A fitted model's guesses for known or invented materials:

* In6MoN2 (space group C2/m), (10-1) surface: ML-r²SCAN electron work function 3.94 eV
* tetragonal Al2Co4MnHf(001) surface (space group P4/mmm): ML-r²SCAN electron work function 3.89 eV
* monoclinic Mn4P3(20-1) surface (space group C2/m): ML-r²SCAN electron work function 4.41 eV
* tetragonal Ga3PdNi2(112) surface (space group P4/mmm): ML-r²SCAN electron work function 4.75 eV